These calculated values have been blurred a little, so none is exact

baddeleyite (zirconia), Ca at the Zr position paired with C at the O position | approximate HSE06 | (2-/4-) charge transition level above the VBM: 3.71 eV
α-Al2O3 (R-3c), C on O's site next to Ga on Al's site | approximate HSE06 (remark: C_O–Ga_Al(+6) may not be converged; C_O(+6) may not be converged) | association energy (C_O^{6+} + Ga_Al^{0} ⇌ (C_O-Ga_Al)^{6+}, positive if bound): 0.47 eV
β-silicon nitride, Si vacancy defect paired with C at the Si position | approximate HSE06 (remark: C_Si–v_Si can rearrange into a lower defect; v_Si can rearrange into a lower defect) | association energy (C_Si^{0} + Vac_Si^{0} ⇌ (C_Si-Vac_Si)^{0}, positive if bound): 2.22 eV
ZrSiO4 (I41/amd), F on O's site next to F on O's site | approximate HSE06 (remark: F_O–F_O(0) has rearranged away from the named sites; the host may rearrange around F_O–F_O(0); the host may rearrange around F_O–F_O(-1)) | (0/-) charge transition level above the VBM: 5.91 eV
carbon (C) (Fd-3m, No. 227), interstitial H atom paired with a substitutional As dopant | approximate HSE06 | association energy (n-type limit, EF = Ec, positive if bound): 0.83 eV
polar orthorhombic hafnium oxide (Pca21, No. 29), Si at the Hf position paired with Mg at the Hf position | approximate HSE06 (remark: the host may rearrange around Mg_Hf–Si_Hf(0); the host may rearrange around Mg_Hf(0)) | association energy (Mg_Hf^{0} + Si_Hf^{0} ⇌ (Mg_Hf-Si_Hf)^{0}, positive if bound): 1.68 eV
zinc-blende ZnSe (F-43m), interstitial H next to interstitial H | approximate HSE06 | association energy (neutral defects, positive if bound): 3.72 eV
HfZrO4 (Pc), Al on Zr's site next to Mg on Hf's site, an ordered alloy | approximate HSE06 (remark: the host may rearrange around Al_Zr–Mg_Hf(-1); Al_Zr–Mg_Hf can rearrange into a lower defect) | (-/3-) charge transition level above the VBM: 1.7 eV
2H-WSe2 (P63/mmc), N on Se's site next to a vacancy of W | approximate HSE06 (remark: N_Se–v_W(0) is lower with its parts further apart) | association energy (N_Se^{0} + Vac_W^{0} ⇌ (N_Se-Vac_W)^{0}, positive if bound): -0.2 eV
IGZO (InGaZnO4) (P2/m, No. 10), W at the In position paired with F at the O position, atomically ordered alloy | approximate HSE06 | association energy (F_O^{+} + W_In^{2+} ⇌ (F_O-W_In)^{3+}, positive if bound): -0.52 eV
zincblende SiGe (F-43m, No. 216), interstitial O atom paired with an interstitial F atom, atomically ordered alloy | approximate HSE06 (remark: F_i can rearrange into a lower defect) | association energy (F_i^{-} + O_i^{0} ⇌ (F_i-O_i)^{-}, positive if bound): 0.6 eV
yttrium fluoride (YF3) (Pnma, No. 62), O hopping between interstitial positions, orthorhombic, q=0 | approximate r2SCAN | three-dimensional migration energy: 0.25 eV
silicon (Si), interstitial O atom paired with a substitutional C dopant | approximate HSE06 | association energy (neutral defects, positive if bound): 0.63 eV
beta-gallium oxide, C at the O position paired with Be at the Ga position | approximate HSE06 | association energy (Be_Ga^{-} + C_O^{4+} ⇌ (Be_Ga-C_O)^{3+}, positive if bound): 2.5 eV
anatase TiO2 (I41/amd), Mg on Ti's site next to Y on Ti's site | approximate HSE06 (remark: the host may rearrange around Mg_Ti–Y_Ti(+1); a lower state of Mg_Ti–Y_Ti(+1) may be missing; the host may rearrange around Y_Ti(+1)) | association energy (Mg_Ti^{0} + Y_Ti^{+} ⇌ (Mg_Ti-Y_Ti)^{+}, positive if bound): 0.97 eV
cubic boron arsenide (F-43m, No. 216), interstitial H atom paired with an As vacancy defect | approximate HSE06 (remark: v_As–H_i(0) can rearrange into a lower defect; v_As–H_i can rearrange into a lower defect) | (+/0) charge transition level above the VBM: 0.98 eV
cuprous oxide (Cu2O) (Pn-3m, No. 224), P hopping between interstitial positions, cuprite, q=+1 | approximate r2SCAN (remark: At the highest saddle the closed shell isn't the lowest electronic state) | three-dimensional migration energy: 1.86 eV
zinc-blende GaAs (F-43m), Si on As's site next to a vacancy of Ga | approximate HSE06 (remark: Si_As–v_Ga(0) can rearrange into a lower defect; Si_As–v_Ga can rearrange into a lower defect; v_Ga can rearrange into a lower defect) | association energy (neutral defects, positive if bound): 1.62 eV
YAG (Y3Al5O12) (Ia-3d, No. 230), Sn hopping between interstitial positions, garnet, q=+4 | approximate r2SCAN (remark: r2SCAN's barrier changed by -0.30 eV from the smaller supercell to the larger, so it may not be converged in the cell's size; In r2SCAN a form with the displaced host atom further from the guest, or the host further rearranged, lies up to 0.2 eV below the lowest compact form) | three-dimensional migration energy: 2.1 eV
4H-silicon carbide, interstitial F atom paired with a Si vacancy defect | approximate HSE06 (remark: v_Si–F_i(+1) can rearrange into a lower defect; v_Si–F_i can rearrange into a lower defect) | (+/0) charge transition level below the CBM: 2.34 eV
zinc-blende GaP (F-43m), Te on P's site next to interstitial H | approximate HSE06 | association energy (Te_P^{+} + H_i^{-} ⇌ (Te_P-H_i)^{0}, positive if bound): 0.71 eV
wurtzite GaN (P63mc), Mg on Ga's site next to O on N's site | approximate HSE06 | association energy (EF = Ev + Eg/2, positive if bound): 1.06 eV
α-quartz silica, interstitial Na atom paired with C at the Si position | approximate HSE06 (remark: the host may rearrange around C_Si–Na_i(-1); the host may rearrange around C_Si–Na_i(-2); some electrons of C_Si–Na_i(-2) may be the host's own; C_Si–Na_i can rearrange into a lower defect) | (-/2-) charge transition level below the CBM: 0.12 eV
wurtzite AlN (P63mc), Li on Al's site next to Ti on Al's site | approximate HSE06 | association energy (Li_Al^{0} + Ti_Al^{+} ⇌ (Li_Al-Ti_Al)^{+}, positive if bound): 0.02 eV